Rough figures, taken from calculations and perturbed at random

Formula  Space group  System  Theory  Charge transition level (+1/0) below the conduction band minimum [eV]
polar orthorhombic HfO2  Pca21  complex of a lanthanum atom occupying a hafnium site and a N_O substitution  approximate HSE06  4.21